Q: What does ML-r2SCAN give for non-crystalline (Ta2O5)0.538(SiO2)0.4(TiO2)0.062 (remark: a learned potential made the glass)?
A: The predicted band gap including tail states is 3.7 eV.

Q: What does ML-r2SCAN give for the (010) facet of PdS2 (palladium disulfide) (Pnnm)?
A: The surface energy is 0.3 J/m^2.

Task: estimate the ML-r²SCAN+rVV10 with HSE06 band edges result for Sr on the Te site (Sr_Te) in AgLaSrTe3 (Pnma) (remark: further charges may be stable).
Answer: (0/-) CTL above the VBM 1.4 eV

Task: estimate the ML model of a dielectric-dependent hybrid+SOC result for the junction between KTaxNb1−xO3 (x = 0.25) and PbTiO3, (001) orientation, at the in-plane lattice constant of KTaO3 (remark: this method failed a lab check).
Answer: conduction band step from KTa0.25Nb0.75O3 to PbTiO3 0.4 eV

Q: What does ML-r²SCAN+rVV10 give for the AgNi7(10-17) surface (R-3m)?
A: The work function φ is 4.7 eV.

Task: estimate the ML-r²SCAN+rVV10 result for non-crystalline (Ga2O3)0.372(WO3)0.45(La2O3)0.178 (remark: a learned potential made the glass).
Answer: mass density 5.8 g/cm^3

Task: estimate the ML-r2SCAN result for the AuHgTe5(01-15) surface (R3m).
Answer: work function φ 4.8 eV

Task: estimate the ML-r²SCAN+U and HSE06 result for Sr2MgFeC4O12 (R3).
Answer: electronic part of the relative permittivity (εel) 2.7

Task: estimate the ML-r²SCAN+rVV10 result for non-crystalline Ge7Sb25Te27Se41 (at.%) (remark: a learned potential made the glass).
Answer: formation energy -0.1 eV atom⁻¹

Q: What does ML-r²SCAN with hybrid band edges give for amorphous La0.5In0.5O1.09N0.27 on Si (remark: a learned potential made the glass; this method failed a lab check)?
A: The conduction-band offset ΔEc (La0.5In0.5O1.09N0.27 relative to Si) is 0.0 eV.

Q: What does ML-HSE06 give for Al on Ti's site in TiO2 (Pbcn) (remark: further charges may be stable)?
A: The (0/-) CTL above the VBM is 0.7 eV.

Task: estimate the ML model of a dielectric-dependent hybrid+SOC result for CaHfO3/CaSnO3 on LaLuO3(001) (remark: this method failed a lab check).
Answer: valence band step from CaSnO3 to CaHfO3 0.3 eV

Q: What does ML-r²SCAN+rVV10 with HSE06 band edges give for Pnma Ir2Si(010) on Ia-3 Mg3P2(110) (remark: this method failed a lab check)?
A: The Schottky barrier to the conduction band is 0.5 eV.

Q: What does ML-r²SCAN+rVV10 on a learned potential's paths give for Cd vacancy diffusion in CdGa2O4 (cadmium gallate) (I-4) (ion charge: 2, path: the easiest)?
A: The migration barrier is 1.3 eV.

Q: What does ML-r2SCAN give for CdK2PH (P2_1/m)?
A: The conduction-band effective mass is 0.4 m0.

Task: estimate the ML-HSE06 result for GaCa2SbO6 (Cc).
Answer: predicted energy band gap 4.2 eV

Task: estimate the ML-r²SCAN+rVV10 result for a neutral vacant Te site (Vac_Te) in CdAg2SiTe3S (Cm) (Te-rich).
Answer: defect formation energy 1.7 eV

Task: estimate the ML-PBEsol result for a neutral vacant O site (Vac_O) in RhZnSr3O6 (R-3c) (O-rich).
Answer: defect formation energy 3.1 eV

Task: estimate the ML-r²SCAN+rVV10 with HSE06 band edges result for tetragonal GeO2(100) on hexagonal BeO(10-10).
Answer: valence band step from BeO to GeO2 -0.7 eV

Task: estimate the ML-r²SCAN+rVV10 result for the LaKGeTe4(100) surface (P2_1) (from the bulk band edges).
Answer: ionization energy 4.6 eV

Q: What does ML-r²SCAN with HSE06 band edges give for LaNi3 on top of ZnO(0001) (remark: this method failed a lab check)?
A: The Schottky barrier to the conduction band is -0.5 eV.

Task: estimate the ML-r2SCAN result for La4BaSi3O13 (P-6) (remark: without LO-TO splitting).
Answer: maximum zone-center phonon frequency (no LO-TO splitting) 987 cm-1

Task: estimate the ML-DD-RSH-CAM result for a P-on-Te substitution (P_Te) in BeTe (beryllium telluride) (P6_3mc) (remark: further charges may be stable).
Answer: (0/-) CTL above the VBM 0.2 eV

Q: What does ML-HSE06 give for WSrBa2O6 (R-3)?
A: The E_f is -2.8 eV atom⁻¹.